Estimated by a model fitted to DFT

Te substituting for O immediately neighbouring C at a site normally held by O in beta-Ga2O3 [C2/m] was studied in estimated HSE06 (remark: shallow levels aren't counted), where its energy of the +4/+2 transition above the valence band top equals 1.93 eV.
Ca on Al's site next to interstitial Ni in wurtzite AlN was studied in ML-predicted HSE06, where its binding energy of the pair in charge state +1 equals 1.65 eV.
Within ML-estimated HSE06, a nearest-neighbor pair of a Li_i interstitial and substitutional phosphorus on the silicon sublattice in 4H-SiC [P63mc] is found to have a binding energy (attraction positive) for P_Si(+1) + Li_i(+1) → P_Si–Li_i(+2) of -0.43 eV.
Within surrogate HSE06, a Cu atom at an interstitial site beside substitutional F on the O sublattice in α-Al2O3 [R-3c] (remark: shallow levels aren't counted) is found to have a CBM-referenced depth of ε(+3/+2) of 5.84 eV.
I_i [-1] in GaAs [F-43m] (zinc-blende) was studied in surrogate r2SCAN, where its hopping barrier for long-range diffusion equals 0.94 eV.
The 1NN complex of H at an interstitial site with interstitial Co in silicon was studied in estimated HSE06 (remark: shallow levels aren't counted), where its transition level above valence band (+2/0) equals 0.06 eV.
Within surrogate HSE06, the W_Hf-W_Hf pair in HfO2 [Pca21] (remark: shallow levels aren't counted) is found to have a +4/+3 ionization level above the VBM of 2.66 eV.
The -3 state of Mn on the Ga site paired with a Ga vacancy in GaN [P63mc] (wurtzite) was studied in ML-estimated r2SCAN, where its hopping barrier for long-range diffusion equals 2.18 eV.
Cd on Hf's site next to a vacancy of O in Hf0.5Zr0.5O2 in hafnia's polar orthorhombic form, with Hf and Zr in alternate (001) planes was studied in ML-HSE06, where its binding energy (positive if they attract) (Cd_Hf(0) + v_O(+2) → Cd_Hf–v_O(+2)) equals 1.15 eV.
Within ML-HSE06, the La_Si substitutional defect next to a vacant N site in β-Si3N4 is found to have a reaction energy gain for La_Si(-1) + v_N(0) → La_Si–v_N(-1) of 2.74 eV.